Crystal & Space group & Theory & Result \\
\hline
Nb7B6C3 & P4/mmm & ML-r²SCAN, quasi-harmonic to first order & mean linear thermal expansion at 300 K by r2SCAN 6 10⁻⁶/K \\
FeMo₃ & Pm-3n & ML-r²SCAN & mean linear thermal expansion at 300 K 6 ppm/K \\